A machine-learned model estimated all of the following values to approximate the stated functional; they are not calculations or measurements. Some random noise has been added.

At the ML-predicted r2SCAN level, the relaxed work of separation for the Ir (001)-on-Pd₂Si (101̄1) interface carrying C impurities at 1.1e15 cm⁻² (remark: not checked against measurements) is 1.84 J/m².
Applied to Bi (0001) deposited over B impurities at 1.4e15 cm⁻² on V-terminated VB₂ (0001) (remark: not checked against measurements), ML-predicted r2SCAN gives the work of separation (relaxed, with the impurity staying on whichever surface gives the lower energy) as about 0.7 J/m².
For the relaxed work of separation (impurity left on the energetically preferred surface) of MgAl₂O₄ (001) coated with RuAl (110), with N at an areal density of 13.8 nm^-2 at the boundary (remark: not checked against measurements), ML-predicted r2SCAN yields 0.0 J/m².
In the case of P on As's site next to Ti on B's site in cubic BAs (F-43m), the Eb (positive means attraction) for neutral pair from neutral constituents from ML-predicted HSE06 is 0.91 eV.
Turning to the interface between Ni (111) and Y₂SiO₅ (1̄11) containing Zr at 7.9 atoms per nm² (remark: this method failed a lab check: a work of adhesion's change between two substrates), the ML-predicted r2SCAN+rVV10 interfacial work of separation (both surfaces relaxed, impurity retained by the one that binds it more strongly) amounts to 1.9 J/m².
